Compound; Space group; Theory; Result
Lu5Si3/Si(110) interface; -; ML-r²SCAN; interfacial energy 0.83 J/m^2
tetragonal Gd1 Ge1 W1; No. 129; ML-r²SCAN; incompressibility 123 GPa